# Predictions of a model fitted to DFT for materials that may not exist (not calculations)

| crystal | functional | remark | per-atom formation energy [eV atom⁻¹] |
|---|---|---|---|
| amorphous Al42Si31Y27 oxide | ML-r2SCAN+rVV10 | a learned potential made the glass | -3.3 |
| silicon zirconium boron phosphorus oxide glass (Zr/(Si+Zr+B+P) = 0.18, B/(Si+Zr+B+P) = 0.14, P/(Si+Zr+B+P) = 0.07) | ML-r2SCAN+rVV10 | a learned potential made the glass | -3.0 |
| B-C-N glass (24 at.% C and 11 at.% N, balance B, 2.530 g/cm3) | ML-r2SCAN+rVV10 | a learned potential made the glass | 0.1 |
| amorphous As29Sn5Se51Te15 | ML-r2SCAN+rVV10 | a learned potential made the glass | 0.0 |
| lanthanum aluminum zirconium tantalum oxide glass (Al/(La+Al+Zr+Ta) = 0.2, Zr/(La+Al+Zr+Ta) = 0.17, Ta/(La+Al+Zr+Ta) = 0.16) | ML-r2SCAN+rVV10 | a learned potential made the glass | -3.6 |
| amorphous Ge36Al34Si26Sr4 oxide | ML-r2SCAN+rVV10 | a learned potential made the glass | -2.6 |
| amorphous Ag57Na43 oxide | ML-r2SCAN+rVV10 | a learned potential made the glass | -0.8 |
| amorphous Si18Ge34Se48 | ML-r2SCAN+rVV10 | a learned potential made the glass | -0.2 |
| hafnium aluminum zirconium oxide glass (Al/(Hf+Al+Zr) = 0.23, Zr/(Hf+Al+Zr) = 0.08) | ML-r2SCAN+rVV10 | a learned potential made the glass | -3.6 |
| C-B-P-Co glass (11 at.% B, 5 at.% P and 4 at.% Co, balance C) | ML-DFT-r2SCAN | a learned potential made the glass | 0.3 |
| amorphous Si66Ba22Al12 oxide | ML-r2SCAN+rVV10 | a learned potential made the glass | -3.1 |
| In-S-Ge glass (29 at.% S and 20 at.% Ge, balance In) | ML-r2SCAN+rVV10 | a learned potential made the glass | -0.3 |
| indium zirconium silicon oxide glass (Zr/(In+Zr+Si) = 0.14, Si/(In+Zr+Si) = 0.14) | ML-r2SCAN+rVV10 | a learned potential made the glass | -2.3 |
| gallium germanium zinc oxide glass (Ge/(Ga+Ge+Zn) = 0.24, Zn/(Ga+Ge+Zn) = 0.09) | ML-r2SCAN+rVV10 | a learned potential made the glass | -1.9 |
| barium tantalum silicon titanium oxide glass (Ta/(Ba+Ta+Si+Ti) = 0.28, Si/(Ba+Ta+Si+Ti) = 0.27, Ti/(Ba+Ta+Si+Ti) = 0.1) | ML-r2SCAN+rVV10 | a learned potential made the glass | -3.2 |
| non-crystalline Ca-Ti-Fe (15 at.% Ti and 7 at.% Fe, balance Ca) | ML-DFT-r2SCAN | a learned potential made the glass | 0.2 |
| Sb-Se-In glass (29 at.% Se and 27 at.% In, balance Sb) | ML-r2SCAN+rVV10 | a learned potential made the glass | -0.2 |
| non-crystalline Zr-Mo (43 at.% Mo, balance Zr) | ML-DFT-r2SCAN | a learned potential made the glass | 0.2 |
| lanthanum aluminum tantalum oxide glass (Al/(La+Al+Ta) = 0.37, Ta/(La+Al+Ta) = 0.23) | ML-r2SCAN+rVV10 | a learned potential made the glass | -3.4 |
| N-P-Al glass (26 at.% P and 19 at.% Al, balance N) | ML-DFT-r2SCAN | a learned potential made the glass | -1.1 |
| aluminum niobium boron oxide glass (Nb/(Al+Nb+B) = 0.32, B/(Al+Nb+B) = 0.13) | ML-r2SCAN+rVV10 | a learned potential made the glass | -3.0 |
| Ta-N glass (32 at.% N, balance Ta) | ML-DFT-r2SCAN | a learned potential made the glass | -0.6 |
| zinc tin gallium calcium oxide glass (Sn/(Zn+Sn+Ga+Ca) = 0.32, Ca/(Zn+Sn+Ga+Ca) = 0.12, Ga/(Zn+Sn+Ga+Ca) = 0.11) | ML-r2SCAN+rVV10 | a learned potential made the glass | -1.9 |
| Hf-Ge-As-Zr glass (27 at.% Ge, 17 at.% As and 9 at.% Zr, balance Hf) | ML-r2SCAN+rVV10 | a learned potential made the glass | -0.7 |